glassy Si₀.₉₂Al₀.₀₈OxNy (N/(N+O) = 0.22) by ML-r²SCAN+rVV10 (remark: a learned potential made the glass) → energy of formation from the elements -2.47 eV atom⁻¹
ScCu₂Ni₁₁IrRh (P4̄m2) by ML-r2SCAN meta-GGA → incompressibility 204 GPa
BiFe3O6 (C2/c), (11-1) surface by ML-r2SCAN meta-GGA → specific surface energy 0.78 J/m2
Zn₆InGeAsS₁₀ (I4mm) by ML-r2SCAN meta-GGA → effective mass of holes 1.09 mₑ
Li2GaF5 (Cmcm) by ML-r2SCAN meta-GGA → formation enthalpy -3.06 eV atom⁻¹
boron phosphide (110) with a lutetium overlayer by ML-r2SCAN meta-GGA → interface energy -1.71 J/m2
TiN(001) on CeO2(111) (fluorite structure) by ML-r²SCAN+rVV10 with HSE06 band edges → Φ_Bn 0.72 eV
indium in nickel at 500 K by ML-r2SCAN meta-GGA → intergranular segregation free energy -0.74 eV
glassy S₈₃Sb₅Si₁₂ by an ML model of a learned potential → mass density (ρ) 2.08 g cm⁻³
Tb(ReO₃)Cl (Pnma) by ML-r2SCAN meta-GGA (remark: without LO-TO splitting) → maximum zone-center phonon frequency (no LO-TO splitting) 852 cm^-1
amorphous Sb51Te21Se28 by ML-r²SCAN with HSE06's shift (remark: a learned potential made the glass; this method failed a lab check) → estimated E_g (Tauc) 0.63 eV
MgAl₂C₂ (101̄1)/sodium chloride (100) heterojunction by ML-r²SCAN+rVV10 with HSE06 band edges → VBO (MgAl₂C₂ − NaCl) 4.34 eV
Si₄Te₈Pd₁₅Rh₅ (P2/m) by ML-r2SCAN meta-GGA → ρ(300 K) 67 μΩ·cm
(112̄2) ZrCu₂ surface (P6/mmm) by ML-r2SCAN meta-GGA → E_vac − E_F 3.87 eV
HoTaSi (P4/nmm) by ML-r2SCAN meta-GGA → plasma frequency 3.72 eV
In₄Al₃Zn (Pmm2) by ML-r²SCAN+rVV10 → estimated bandgap energy 0.00 eV
Rb₃ZnF₆ (I4/m) by ML-r2SCAN meta-GGA → incompressibility 33.2 GPa
In₆CuAg₄Pb₃Se₁₆ (C2/m) by ML-HSE06 hybrid DFT → estimated bandgap energy 0.00 eV
aluminum (001) on top of Mo-terminated molybdenum monocarbide (0001) by ML-r²SCAN+rVV10 (remark: this method failed a lab check) → separation work 4.03 J/m2
Ba₂Pd₃O₈ (C2/m) by ML-r2SCAN meta-GGA → conduction-band effective mass 2.71 mₑ
ScAl₃(BO₃)₄ (R32) by ML-r2SCAN meta-GGA → ε_s 10.1
glassy In₁₇Se₃₈Te₄₅ by ML-r²SCAN with HSE06's shift (remark: a learned potential made the glass; this method failed a lab check) → estimated E_g (Tauc) 0.76 eV
RhGe₄ (P3₁21), Ge_Rh–Rh_Ge double antisite, charge: 0 by ML-r2SCAN meta-GGA → formation energy of a close antisite pair 2.03 eV
LiY₇Ni₇SiF₄₀ (P1) by ML-r²SCAN+U → effective mass of holes 43 mₑ